Output of a DFT surrogate for possibly hypothetical materials (not simulated directly)

ML-r²SCAN with HSE06's shift predicts that Si$_{0.78}$Zn$_{0.09}$P$_{0.07}$Al$_{0.06}$O$_x$ glass (remark: a learned potential made the glass; this method failed a lab check) has an estimated E$_{Tauc}$ of 6.18 eV. ML-r²SCAN with HSE06's shift predicts that amorphous Al38Mg30Hf25Si7 oxide (remark: a learned potential made the glass; this method failed a lab check) has an estimated E$_{Tauc}$ of 5.79 eV. ML-r²SCAN with HSE06's shift gives silicon gallium calcium oxynitride glass (Si$_{0.58}$Ga$_{0.34}$Ca$_{0.08}$O$_{0.237}$N$_{1.009}$) (remark: a learned potential made the glass; this method failed a lab check) an estimated E$_{Tauc}$ of 3.91 eV. ML-r²SCAN with HSE06's shift predicts that Te$_{0.74}$Se$_{0.14}$Si$_{0.07}$Sb$_{0.05}$ glass (remark: a learned potential made the glass; this method failed a lab check) has an estimated E$_{Tauc}$ of 0.64 eV. ML-r²SCAN with HSE06's shift gives amorphous Ge30S28Te42 (remark: a learned potential made the glass; this method failed a lab check) an estimated E$_{Tauc}$ of 0.81 eV. ML-r²SCAN with HSE06's shift predicts that Zr$_{0.58}$Al$_{0.3}$Sn$_{0.12}$O$_{1.85}$ glass (remark: a learned potential made the glass; this method failed a lab check) has an estimated E$_{Tauc}$ of 4.94 eV. ML-r²SCAN with HSE06's shift gives Te33Ge32Se19S16 glass (remark: a learned potential made the glass; this method failed a lab check) an estimated E$_{Tauc}$ of 0.89 eV. ML-r²SCAN with HSE06's shift predicts that Te$_{0.73}$La$_{0.27}$O$_{1.87}$ glass (remark: a learned potential made the glass; this method failed a lab check) has an estimated E$_{Tauc}$ of 3.76 eV. ML-r²SCAN with HSE06's shift gives Sb$_{0.61}$Te$_{0.39}$ glass (remark: a learned potential made the glass; this method failed a lab check) an estimated E$_{Tauc}$ of 0.35 eV. ML-r²SCAN with HSE06's shift gives Al$_{0.79}$Zn$_{0.21}$O$_x$ glass (remark: a learned potential made the glass; this method failed a lab check) an estimated E$_{Tauc}$ of 4.47 eV. ML-r²SCAN with HSE06's shift gives Zr$_{0.63}$Sb$_{0.22}$Se$_{0.15}$ glass (remark: a learned potential made the glass; this method failed a lab check) an estimated E$_{Tauc}$ of 2.56 eV. ML-r²SCAN with HSE06's shift predicts that Se$_{0.81}$Te$_{0.19}$ glass (remark: a learned potential made the glass; this method failed a lab check) has an estimated E$_{Tauc}$ of 1.09 eV. ML-r²SCAN with HSE06's shift gives amorphous B42Ca32Si26 oxynitride with 29% N (remark: a learned potential made the glass; this method failed a lab check) an estimated E$_{Tauc}$ of 5.28 eV. ML-r²SCAN with HSE06's shift predicts that Hf$_{0.65}$Zr$_{0.25}$Al$_{0.1}$O$_{1.95}$ glass (remark: a learned potential made the glass; this method failed a lab check) has an estimated E$_{Tauc}$ of 5.33 eV. ML-r²SCAN with HSE06's shift gives B$_{0.58}$Y$_{0.22}$Se$_{0.2}$ glass (remark: a learned potential made the glass; this method failed a lab check) an estimated E$_{Tauc}$ of 2.64 eV. ML-r²SCAN with HSE06's shift gives Ta$_{0.93}$La$_{0.07}$O$_x$ glass (remark: a learned potential made the glass; this method failed a lab check) an estimated E$_{Tauc}$ of 4.68 eV.